Rough figures, taken from calculations and perturbed at random

- polar orthorhombic HfO2, nearest-neighbour configuration of one Si atom in place of a host Hf atom and N on the O sublattice: approximate HSE06 (remark: N_O–Si_Hf(+4) has rearranged away from the named sites) charge-conserving binding energy for N_O(+3) + Si_Hf(+1) → N_O–Si_Hf(+4) 2.86 eV
- θ-Al2O3, substitutional Mg on the Al site immediately neighbouring a single Hf atom replacing Al: approximate HSE06 complex binding energy with E_F at the conduction band's bottom -0.35 eV
- w-AlN, complex of a calcium atom occupying an aluminum site and zirconium replacing an aluminum atom: approximate HSE06 binding energy (positive if they attract) (Ca_Al(-1) + Zr_Al(0) → Ca_Al–Zr_Al(-1)) -0.16 eV
- 4H-SiC in P63mc, 1NN complex of the Sc-on-Si substitution with F on the C sublattice: approximate HSE06 binding energy with pair and constituents neutral 4.69 eV
- diamond cubic Si in Fd-3m, Ga on Si's site next to Sb on Si's site: approximate HSE06 binding energy at E_F = the conduction band's bottom 0.29 eV
- wurtzite GaN in P63mc, Ge_Ga substitution paired with Sc substituting for Ga: approximate HSE06 binding energy (attraction positive) for Ge_Ga(+1) + Sc_Ga(0) → Ge_Ga–Sc_Ga(+1) 0.03 eV
- baddeleyite (ZrO2), Nb at a site normally held by Zr in the first coordination shell of substitutional Hf on the Zr site: approximate HSE06 pair binding energy (Hf_Zr(0) + Nb_Zr(0) → Hf_Zr–Nb_Zr(0)) -0.21 eV
- β-Ga2O3, 1NN complex of Sn occupying one Ga site with one Zr atom in place of a host Ga atom: approximate HSE06 binding energy (positive if they attract) (between neutral defects) -0.58 eV